formula	method	remark	zero-frequency dielectric constant
amorphous Hf54Al35Fe11 oxide	ML-r2SCAN meta-GGA	a learned potential made the glass	15.4
non-crystalline B12.7W10.8Hf8.3O68.2	ML-r2SCAN meta-GGA	a learned potential made the glass	8.4